Machine-learning estimates for materials that may not exist (not first-principles results).

SiSeS (P21/c), Cl on Se's site by ML-HSE06 (remark: further charges may be stable) -> E(0/1+) - E_VBM 2.1 eV
Cs6PtSe2(101) (Immm) by ML-r²SCAN+rVV10 -> VBM depth below vacuum 2.6 eV